Surrogate-model predictions

Compound	Functional	Remark	Result
orthorhombic ZrTe₅(010)/4H-CdBr₂(0001) [4H polytype]	estimated r²SCAN+rVV10	this method failed a lab check: work of separation	work of interfacial separation 0.18 J/m2
B2 HoMg(100)/cubic AlP(100)	estimated r²SCAN+rVV10	this method failed a lab check: work of separation	work of interfacial separation 3.16 J/m2
P6/mmm MgB2(0001) on Fm-3m Co2MnSi(111)	estimated r²SCAN+rVV10	-	work of interfacial separation 4.87 J/m2
W(110)/Ru-terminated RuSi(111)	estimated r²SCAN+rVV10	this method has passed no lab check, and failed one on pairs that react	work of separation (WoS) 4.63 J/m2
cubic LuRh₂(110)/rhombohedral NaInS₂(10-14)	estimated r²SCAN+rVV10	this method failed a lab check: work of separation	work of interfacial separation 1.71 J/m2
Pm-3m LaCd(111) on P-6m2 WN(10-10)	estimated r²SCAN+rVV10	-	work of interfacial separation 2.16 J/m2
orthorhombic Ag₂BaSnS₄(001)/cubic CdTe(110)	estimated r²SCAN+rVV10	-	work of interfacial separation 0.34 J/m2
La(001) on YVO4(100) (zircon structure)	estimated r²SCAN+rVV10	this method failed a lab check: a work of adhesion's change between two substrates	work of separation (WoS) 1.64 J/m2
TiO₂(101) [I4₁/amd]/α-SnWO₄(010)	estimated r²SCAN+rVV10	-	work of interfacial separation 0.37 J/m2
fluorite ThO₂(111)/trigonal MgO₂H₂(0001)	estimated r²SCAN+rVV10	-	work of interfacial separation 0.58 J/m2
hexagonal BaAg₅(0001)/rhombohedral B₁₃C₂(01-12)	estimated r²SCAN+rVV10	-	work of interfacial separation 2.46 J/m2
cubic CoCr₂O₄(100)/spinel Co₃O₄(100)	estimated r²SCAN+rVV10	-	work of interfacial separation 3.91 J/m2